Approximate values from a learned model for real and hypothetical materials

| Compound | Method | Remark | Unrelaxed W_ad [J/m2] |
|---|---|---|---|
| crystalline Mo3Mg on amorphous HfO2 with 4.5 O/nm² between them | ML-r²SCAN | a learned potential made the glass | 3.08 |
| Re₃Ba electrode on ZrO₂ | ML-r²SCAN | a learned potential made the glass | 2.17 |